ML-r2SCAN gives Li2BaMg(VO4)2 (space group P-3) (remark: without LO-TO splitting) a top optical phonon of 930 cm-1.

ML-r2SCAN gives Y₂PtAl (space group P2₁/m, monoclinic) (remark: without LO-TO splitting) a top optical phonon of 268 cm-1.

ML-r2SCAN predicts that GeSnIrO₆ (space group P-31c, trigonal) (remark: without LO-TO splitting) has a top optical phonon of 734 cm-1.

ML-r2SCAN gives Ca₆Sc₄Zn₅Ni₅Pt₅ (space group P-3m1, trigonal) (remark: without LO-TO splitting) a top optical phonon of 275 cm-1.

ML-r2SCAN+rVV10 predicts that K2VSe4 (space group P21/m) (remark: without LO-TO splitting) has a top optical phonon of 399 cm-1.

ML-r2SCAN gives Sr3YPd2O9 (space group P63/mmc) (remark: without LO-TO splitting) a top optical phonon of 723 cm-1.

ML-r2SCAN+U gives BaSr₃U₂Ni₂O₁₂ (space group Fm-3m, cubic) (remark: without LO-TO splitting) a top optical phonon of 783 cm-1.

ML-r2SCANh predicts that NaGaC2O6 (space group R3) (remark: without LO-TO splitting) has a top optical phonon of 1508 cm-1.

ML-r2SCAN gives Pb₂Gd₂₂O₃₅ (space group P2/m, monoclinic) (remark: without LO-TO splitting) a top optical phonon of 616 cm-1.

ML-r2SCAN predicts that MnHCO3 (space group P21/c) (remark: without LO-TO splitting) has a top optical phonon of 3366 cm-1.

ML-r2SCAN+U predicts that pyrochlore cerium zirconate (remark: without LO-TO splitting) has a top optical phonon of 723 cm-1.

ML-r2SCAN+rVV10 gives K₃LiPu₂Se₆ (space group C2/m, monoclinic) (remark: without LO-TO splitting) a top optical phonon of 225 cm-1.

ML-r2SCAN predicts that Ba5In2O8 (space group I4/mmm) (remark: without LO-TO splitting) has a top optical phonon of 585 cm-1.

ML-r2SCAN gives iron diselenide (space group P3₂, trigonal) (remark: without LO-TO splitting) a top optical phonon of 301 cm-1.

ML-r2SCAN predicts that Li₄Cu₃O₆ (space group Cm, monoclinic) (remark: without LO-TO splitting) has a top optical phonon of 676 cm-1.

ML-r2SCAN gives rubidium tetraperoxoniobate (space group I-42m, tetragonal) (remark: without LO-TO splitting) a top optical phonon of 919 cm-1.